Estimates, from a fitted model

Columns: ML-estimated bandgap [eV]; ML-estimated formation enthalpy [eV/atom]
FeSiAs2 | 0.48, -0.18
KAgNbS3 | 1.48, -1.0
Sc0.8AlCr3.2S8 | 1.10, -1.2
RbSmGeSe3.97S0.03 | 2.20, -1.3
Dy4Zr(SeO)4 | 1.22, -3.0
Mg4O5 | 6.41, -2.9
NaSc(TeO3)2 | 4.21, -2.0
RbTbSnSe4 | 1.85, -1.3
Na4Zn3CdAs2P2 | 1.20, -0.50
BaSb2V2O11 | 2.38, -2.2
SrPr3NbO8 | 3.90, -3.5
Na0.9Cs0.1Sb | 0.76, -0.36
Ba2GdInO5 | 3.83, -2.9
Ag2Hg6.3Te0.7As4I6 | 1.46, -0.21
SrMgMn2F8 | 6.98, -3.5
H3TeBr3C | 2.59, -0.12
KTl2AsSe4 | 1.49, -0.47
SrCdSO | 2.76, -1.9
InGe0.94Sn0.06Te3 | 0.89, -0.25
RbNb2F11 | 6.34, -3.2
K1.92Cs0.08PtI6 | 1.35, -0.9
NaSr(BH4)3 | 7.02, -0.34
MnSiO2 | 3.59, -2.3
CuCo1.4Fe0.6S4 | 0.24, -0.51